Formula	Space group	Method	Width of hyperbolic range [eV]
CuLaPdSn2	P-4m2	ML-DFT-r2SCAN	0.00
Ga4Rh2Sr3	C2/m	ML-DFT-r2SCAN	0.00
La2As3	Pnma	ML-DFT-r2SCAN	0.14
Al3Sb7Sn6Ti22	I4/mcm	ML-DFT-r2SCAN	0.00
Al2Ba2InSn3	Pm	ML-DFT-r2SCAN	0.04
NaSi4	P1	ML-DFT-r2SCAN	0.21
GeLaRuTa	P4/nmm	ML-DFT-r2SCAN	0.00
BInNb2	Cmcm	ML-DFT-r2SCAN	0.00